Task: estimate the ML-r2SCAN+rVV10 result for Cl₆HfNaTl (P-31c).
Answer: energy of the next conduction band above the lowest one 0.00 eV

Q: What does ML-DFT-r2SCAN give for Mg₇Na₃P₁₁ (I-4)?
A: The energy of the next conduction band above the lowest one is 0.18 eV.

Q: What does ML-r2SCAN+rVV10 give for BrOTl₃ (P6₃/mmc)?
A: The energy of the next conduction band above the lowest one is 0.22 eV.

Task: estimate the ML-DFT-r2SCAN result for ZnWMoN4 (R3m).
Answer: energy of the next conduction band above the lowest one 0.84 eV

Task: estimate the ML-r2SCAN+rVV10 result for BiKO₄Si (P2₁/c).
Answer: energy of the next conduction band above the lowest one 0.06 eV

Q: What does ML-DFT-r2SCAN give for CsS₄ScSi (P2₁)?
A: The energy of the next conduction band above the lowest one is 0.17 eV.

Q: What does ML-DFT-r2SCAN give for HO₇Pd₂RbZn₂ (P-1)?
A: The energy of the next conduction band above the lowest one is 0.12 eV.

Q: What does ML-DFT-r2SCAN give for Ag₄O₆RbRe (Fmm2)?
A: The energy of the next conduction band above the lowest one is 0.30 eV.

Task: estimate the ML-DFT-r2SCAN result for Br₂F₇Rb (P2₁/c).
Answer: energy of the next conduction band above the lowest one 0.00 eV

Task: estimate the ML-r2SCAN+rVV10 result for NSc₃Te₃ (P2₁/c).
Answer: energy of the next conduction band above the lowest one 0.00 eV

Task: estimate the ML-r2SCAN+rVV10 result for Br₁₃ClGaTb₃ (C2/m).
Answer: energy of the next conduction band above the lowest one 0.32 eV

Q: What does ML-DFT-r2SCAN give for KNa2GaO3 (Pnma)?
A: The energy of the next conduction band above the lowest one is 1.67 eV.

Q: What does ML-r2SCAN+rVV10 give for Ag₂GeSeTe₂ (Cmc2₁)?
A: The energy of the next conduction band above the lowest one is 0.62 eV.

Task: estimate the ML-r2SCAN+rVV10 result for Ca₂Cs₂F₇Rb (I4/mmm).
Answer: energy of the next conduction band above the lowest one 0.57 eV

Q: What does ML-r2SCAN+rVV10 give for O₂Ra₂Sb₂Se₃ (P2₁)?
A: The energy of the next conduction band above the lowest one is 0.19 eV.

Q: What does ML-DFT-r2SCAN give for Dy₄Sb₂Te₉ (Pnma)?
A: The energy of the next conduction band above the lowest one is 0.00 eV.

Q: What does ML-DFT-r2SCAN give for AlGaO₅Zr (Pm)?
A: The energy of the next conduction band above the lowest one is 0.46 eV.

Task: estimate the ML-DFT-r2SCAN result for HO₄STa (R-3c).
Answer: energy of the next conduction band above the lowest one 0.07 eV

Q: What does ML-DFT-r2SCAN give for LiNaO₂Pd (P6₂22)?
A: The energy of the next conduction band above the lowest one is 0.08 eV.

Q: What does ML-DFT-r2SCAN give for yttrium(III) selenate (Y₂(SeO₄)₃) (Pbcn)?
A: The energy of the next conduction band above the lowest one is 0.25 eV.

Q: What does ML-r2SCAN+rVV10 give for calcium indium sulfide (CaIn₂S₄) (P-42m)?
A: The energy of the next conduction band above the lowest one is 0.99 eV.

Task: estimate the ML-DFT-r2SCAN result for Ac₂Hf₂O₇ (C2/m).
Answer: energy of the next conduction band above the lowest one 1.37 eV

Task: estimate the ML-r2SCAN+rVV10 result for BiBr₁₄Ca₃Hg₇I₁₀Tl₇ (C2/m).
Answer: energy of the next conduction band above the lowest one 0.31 eV

Task: estimate the ML-r2SCAN+rVV10 result for C₂H₇N₄O₅PZn (P2₁/c).
Answer: energy of the next conduction band above the lowest one 0.00 eV